ML estimates for known or invented materials (not calculations):

At the ML-DFT (r2SCAN) level, crystalline Y3MoC4 on top of a-HfO2 (remark: a learned potential made the glass; this method failed a lab check) shows an effective gate work function φm,eff of 3.4 eV.
According to ML-DFT (r2SCAN), Ga3Mo on top of a-HfO2 (remark: a learned potential made the glass; this method failed a lab check) has an effective gate work function φm,eff of 3.9 eV.